Machine-learning estimates, not calculations

estimated r2SCAN+rVV10 run on cubic CdS(110)/Ba2CaWO6(110) finished: W_sep = 0.9 J/m^2
estimated r2SCAN+rVV10 run on BaF2(110)–Ca(001) interface (remark: this method failed a lab check: a work of adhesion's change between two substrates) finished: W_sep = 0.61 J/m^2
estimated r2SCAN+rVV10 run on P3121 IrGe4(0001) on R-3m Sb(0001) finished: W_sep = 0.9 J/m^2
estimated r2SCAN+rVV10 run on P-3m1 La2O3(0001) on P3221 SiO2(10-11) finished: W_sep = 2.85 J/m^2